{"compound": "BaMo2O7", "space_group": "P2_1/c", "system": "(001) surface plane, from the bulk band edges", "method": "ML-HSE06", "ionization energy [eV]": 8.38}
{"compound": "trirutile-type NiTa2O6", "system": "(110) surface plane, from the bulk band edges", "method": "ML-HSE06", "ionization energy [eV]": 8.66}